# ML estimates for materials that may not exist (not first-principles results)

Formula  Space group  Functional  Remark  Result
RbAuS2  No. 127  ML-r2SCAN+rVV10  -  estimated band gap 1.32 eV
amorphous Si0.43Ca0.43K0.14O0.694N0.444  -  ML-r2SCAN+rVV10  a learned potential made the glass  density 2.90 g/cm³
amorphous 64.9TiO2-26.4Lu2O3-8.8Al2O3 (mol%)  -  ML-r2SCAN+rVV10  a learned potential made the glass  density 6.12 g/cm³
TaAl4RhO10  Pnnm  ML-r²SCAN  -  hole mass 4.9 m_e
Cu14Sn5Se8O6  C222  ML-r²SCAN  -  bulk modulus 66 GPa
ordered Hf2TaIn0.75Ga0.25 (116) surface  No. 107  ML-r²SCAN  -  work function 4.12 eV
Hf5Ga3 on Si(001), with segregated Pt  -  ML-r2SCAN with HSE06 band edges  this method failed a lab check  electron barrier 0.39 eV
Na5Gd6Hg2Te12  No. 166  ML-PBEsol + SOC  -  resistivity at 300 K 104 μΩ cm